Rough figures, taken from calculations and perturbed at random.

Applied to Cu<sub>2</sub>SiS<sub>3</sub>(010) [Cc] on UN<sub>2</sub>(110) [Fm-3m], approximate r2SCAN+rVV10 with HSE06 band edges gives the E<sub>c</sub>(film) - E<sub>c</sub>(substrate) as about 1.54 eV.
For the E<sub>c</sub>(film) - E<sub>c</sub>(substrate) for R3m GeTe(11-20) on P-4m2 AlInAs2(001) [zincblende (100)], the approximate r2SCAN+rVV10 with HSE06 band edges value is about -0.08 eV.
For BiOBr(001) [P4/nmm] on SrCN<sub>2</sub>(11-20) [R-3m], we find the approximate r2SCAN+rVV10 with HSE06 band edges E<sub>c</sub>(film) - E<sub>c</sub>(substrate) to be -4.16 eV.
For CuGaTe<sub>2</sub>(110) [I-42d] on Si<sub>2</sub>CN<sub>4</sub>(100) [Aea2], the E<sub>c</sub>(film) - E<sub>c</sub>(substrate) at the approximate r2SCAN+rVV10 with HSE06 band edges level of theory is -3.08 eV.
The E<sub>c</sub>(film) - E<sub>c</sub>(substrate) for Bi<sub>2</sub>Se<sub>3</sub>(0001) [R-3m] on MgO(100) [Fm-3m], according to approximate r2SCAN+rVV10 with HSE06 band edges, is -5.65 eV.
Checked the approximate r2SCAN+rVV10 with HSE06 band edges E<sub>c</sub>(film) - E<sub>c</sub>(substrate) for Cu<sub>2</sub>HgSiTe<sub>4</sub>(001) [I-42m] on NaYS<sub>2</sub>(10-14) [R-3m] and got -0.94 eV.
The approximate r2SCAN+rVV10 with HSE06 band edges E<sub>c</sub>(film) - E<sub>c</sub>(substrate) for CdTe(110) [F-43m] on SrN<sub>2</sub>O<sub>6</sub>(110) [Pa-3] is about -1.07 eV.
We report the approximate r2SCAN+rVV10 with HSE06 band edges E<sub>c</sub>(film) - E<sub>c</sub>(substrate) for SrZnF<sub>4</sub>(112) [I4<sub>1</sub>/a] on Cd<sub>2</sub>GeAs<sub>4</sub>(001) [Pnma] as about 0.94 eV.
With the approximate r2SCAN+rVV10 with HSE06 band edges functional, the E<sub>c</sub>(film) - E<sub>c</sub>(substrate) for LaLuO<sub>3</sub>(100) [Pnma] on Ca<sub>3</sub>PN(110) [Pm-3m] works out to about 1.34 eV.
The approximate r2SCAN+rVV10 with HSE06 band edges value of the E<sub>c</sub>(film) - E<sub>c</sub>(substrate) for ScBO<sub>3</sub>(10-14) [R-3c] on SiO<sub>2</sub>(001) [P4<sub>1</sub>2<sub>1</sub>2] is about -1.09 eV.
For Pnnm CaBr2(100) on P-1 HfZrO4(110) [baddeleyite (110)], approximate r2SCAN+rVV10 with HSE06 band edges gives the E<sub>c</sub>(film) - E<sub>c</sub>(substrate) as 0.9 eV.
We report the approximate r2SCAN+rVV10 with HSE06 band edges E<sub>c</sub>(film) - E<sub>c</sub>(substrate) for FeGa<sub>3</sub>(001) [P4<sub>2</sub>/mnm] on NbFeSb(100) [F-43m] as 0.44 eV.
Q: What is the approximate r2SCAN+rVV10 with HSE06 band edges E<sub>c</sub>(film) - E<sub>c</sub>(substrate) for Dy<sub>2</sub>O<sub>2</sub>Te(103) [I4/mmm] on GaAs(110) [F-43m] (remark: 4f levels left out)? A: about 0.3 eV.
We report the approximate r2SCAN+rVV10 with HSE06 band edges E<sub>c</sub>(film) - E<sub>c</sub>(substrate) for SrS<sub>2</sub>(112) [I4/mcm] on NiCl<sub>2</sub>(0001) [R-3m] as about 0.5 eV.
If approximate r2SCAN+rVV10 with HSE06 band edges is used for SrF<sub>2</sub>(111) [Fm-3m] on ZrO<sub>2</sub>(101) [P4<sub>2</sub>/nmc], the resulting E<sub>c</sub>(film) - E<sub>c</sub>(substrate) is 1.07 eV.
Checked the approximate r2SCAN+rVV10 with HSE06 band edges E<sub>c</sub>(film) - E<sub>c</sub>(substrate) for BN(110) [F-43m] on PdS(101) [P4<sub>2</sub>/m] and got about 3.2 eV.
Approximate r2SCAN+rVV10 with HSE06 band edges E<sub>c</sub>(film) - E<sub>c</sub>(substrate) for Si<sub>3</sub>N<sub>4</sub>(10-10) [P31c] on SrMg<sub>2</sub>As<sub>2</sub>(0001) [P-3m1]: about 2.5 eV.
